Machine-learning estimates, not calculations

Formula & Theory & Remark & Work of separation W$_{sep}$ [J m-2] \\
\hline
BeO(11$\bar{2}$0) [P6$_3$mc]/ZnTe(110) [F$\bar{4}$3m] & surrogate r²SCAN+rVV10 & - & 0.22 \\
NaN$_3$(11$\bar{2}$0) [R$\bar{3}$m]/SrZnO$_2$(001) [Pnma] & surrogate r²SCAN+rVV10 & - & 0.96 \\
InGaN$_2$(100) [Pmc2$_1$] [wurtzite (11-20)]/CaZn$_2$As$_2$(10$\bar{1}$1) [P$\bar{3}$m1] & surrogate r²SCAN+rVV10 & - & 1.46 \\
P6/mmm YbSi2(11-20) on P-3m1 MgO2H2(0001) & surrogate r²SCAN+rVV10 & this method failed a lab check: work of separation & 0.62 \\
Pnma BaH2(100) on R-3m TlBiS2(01-12) & surrogate r²SCAN+rVV10 & - & 0.99 \\
MoC(11$\bar{2}$0) [P$\bar{6}$m2]/Mo$_5$Si$_3$(110) [I4/mcm] & surrogate r²SCAN+rVV10 & - & 4.35 \\
I4/mcm Ta2Si(101) on Pnnm Ti2Se(100) & surrogate r²SCAN+rVV10 & - & 3.29 \\
Tb$_2$O$_2$Te(101) [I4/mmm]/NiCl$_2$(0001) [R$\bar{3}$m] & surrogate r²SCAN+rVV10 & - & 0.52 \\
SrZrO$_3$(110) [Pm$\bar{3}$m]/BaSnO$_3$(110) [Pm$\bar{3}$m] & surrogate r²SCAN+rVV10 & - & 3.22 \\
MoB$_2$(10$\bar{1}$4) [R$\bar{3}$m]/Nb(111) [Im$\bar{3}$m] & surrogate r²SCAN+rVV10 & - & 4.02 \\
tetragonal Cu2ZnGeS4 (001) covered by hexagonal BaAg5 (11-21) & surrogate r²SCAN+rVV10 & this method failed a lab check: work of separation & 1.12 \\
Ca$_3$BiN(100) [Pm$\bar{3}$m]/Ba$_2$ZrO$_4$(001) [I4/mmm] & surrogate r²SCAN+rVV10 & - & 0.94 \\
TiIr$_3$(100) [Pm$\bar{3}$m]/MoO$_3$(100) [Pnma] & surrogate r²SCAN+rVV10 & this method failed a lab check: work of separation & 2.11 \\
Pd(111) [Fm$\bar{3}$m]/Ni$_2$B(101) [I4/mcm] & surrogate r²SCAN+rVV10 & - & 4.18 \\
Si(100) [Fd$\bar{3}$m]/BiOF(001) [P4/nmm] & surrogate r²SCAN+rVV10 & - & 0.99 \\
IrO$_2$(100) [P4$_2$/mnm]/ZnS(10$\bar{1}$0) [P6$_3$mc] [4H polytype] & surrogate r²SCAN+rVV10 & this method failed a lab check: work of separation & 0.93 \\
Ta$_2$C(0001) [P$\bar{3}$m1]/TiSe$_2$(0001) [P$\bar{3}$m1] & surrogate r²SCAN+rVV10 & - & 2.33 \\
V$_3$Si(111) [Pm$\bar{3}$n]/BAs(111)A [F$\bar{4}$3m] & surrogate r²SCAN+rVV10 & this method failed a lab check: work of separation & 4.29 \\
CrB(010) [Cmcm]/Mg$_2$NF(001) [I4$_1$/amd] & surrogate r²SCAN+rVV10 & this method failed a lab check: work of separation & 3 \\
TaIr$_3$(100) [Pm$\bar{3}$m]/Sr$_3$P$_4$(100) [Fdd2] & surrogate r²SCAN+rVV10 & this method failed a lab check: work of separation & 3.74 \\
P63/mmc NiSb(0001) on C2/m Sc2Si2O7(110) & surrogate r²SCAN+rVV10 & this method failed a lab check: work of separation & 1.5 \\
TaP(001) [I4$_1$md]/MnF$_2$(100) [P4$_2$/mnm] & surrogate r²SCAN+rVV10 & this method failed a lab check: work of separation & 2.36 \\
P63/mmc Zr(10-10) on P63/mmc Hf3Al3C5(0001) & surrogate r²SCAN+rVV10 & - & 3.5 \\
TaO$_2$(101) [P4$_2$/mnm]/Co$_2$FeAl(110) [Fm$\bar{3}$m] & surrogate r²SCAN+rVV10 & - & 2.51 \\